These calculated values have been blurred a little, so none is exact.

Approximate r2SCAN puts the band offset shift (Si₀.₇₅Ge₀.₂₅ − Si) for C incorporated on Ge or Si sites at the boundary between the Si₀.₇₅Ge₀.₂₅ layer and the underlying Si(110) (1.19×10¹⁴ per cm²) (remark: the alloy is an ordered stand-in) at about 0.0 eV.
With approximate r2SCAN, the band offset shift (Si₀.₇₅Ge₀.₂₅ − Si) for N incorporated on Ge or Si sites at the boundary between the Si₀.₇₅Ge₀.₂₅ layer and the underlying Si(001) (0.84×10¹⁴ per cm²) (remark: another sort of site lies lower; the alloy is an ordered stand-in; a nearly equal site gives another shift) is 0.03 eV.
Note on O as an interstitial at the interface of Ge on Si(001) (1.69×10¹⁴ per cm²) (remark: a nearly equal site gives another shift): band alignment shift δ(E_Ge − E_Si) with approximate r2SCAN is 0.07 eV.
The predicted change in the band offsets of In₀.₂₅Ga₀.₇₅As relative to GaAs for Sb_As at the In₀.₂₅Ga₀.₇₅As/GaAs(001) interface (1.56×10¹⁴ per cm²), using approximate HSE06, is 0.01 eV.
